{"formula": "R-3m CaCN2(01-12) on P63mc CdSe(11-20)", "xc": "ML-r2SCAN+rVV10", "remark": "this method failed a lab check", "work of separation [J m⁻²]": 0.42}
{"formula": "amorphous Si60Ca27Ge13 oxide", "xc": "ML-r²SCAN", "remark": "a learned potential made the glass", "low-frequency dielectric constant": 6.69}
{"formula": "Ni8Ga2N", "sg": "I4/mmm", "xc": "ML-r²SCAN", "predicted band gap [eV]": 0.00}
{"formula": "Mn3LaTe3", "sg": "P63/m", "xc": "ML-HSE", "predicted band gap [eV]": 1.00}